Estimated by a model fitted to DFT

| Formula | Functional | Remark | Work of separation [J/m²] |
|---|---|---|---|
| PtGe(101) covered by ZrSi₂(021) | estimated r2SCAN+rVV10 | - | 2.75 |
| Fm-3m LaP(100) on Pnma CuSbS2(001) | estimated r2SCAN+rVV10 | - | 0.86 |
| Ag(100) covered by TaIr₃(100) | estimated r2SCAN+rVV10 | - | 3.5 |
| CdAs₂(110) covered by CoGa(110) | estimated r2SCAN+rVV10 | this method failed a lab check: work of separation | 1.11 |